Machine-learning estimates, not calculations

YNi2(111) (Fd-3m) grown on NdZn(111) (Pm-3m) was studied in ML-predicted r²SCAN+rVV10, where its work of separation equals 3.15 J/m².